Estimates, from a fitted model

ML-estimated melting point [K]:
CsSmSe₂ | 1696
Nb₆Al₂Co | 1874
K₃LaCl₆ | 939
Cd₀.₄Sr₀.₆F₂ | 1434
LaNi | 1138
Zn₂NBr₀.₉₁I₀.₀₉ | 1316
K₃LaBr₆ | 895
Re₅Mo₄ | 2561
LaSeBr (No. 59) | 1448
RbSH | 591
CsEr₁₀C₄I₁₈ | 1223
Nb0.64Zr0.36 | 2022
PbBr4 (C2/c) | 396
MgCs₂PbCl₆ | 876
TbTlP₂S₆ | 1102
CrCdTeO₆ | 1395
Ba₄Tl₉P₅O₁₀ | 1090
Ti₅Pd₃ | 1588
Ta2RhF13 | 623
AgH | 696
ClNiGa | 816
Mn₂V₂S₇ | 1185
Zn₃Te₂H₂ | 643
Cs₁.₄₈Rb₀.₅₂ (No. 229) | 316
KTi2CoO6 | 1650
RuNb₂P₁₂ | 1474
Ba₂₀H₁₀S₄NO₆F₇ | 1298
Co₂Cu₂O₅ | 1498
CsYO₂ | 2031
K2Fe4O7 | 1497
CsPBr₆ | 502
SrFe | 1034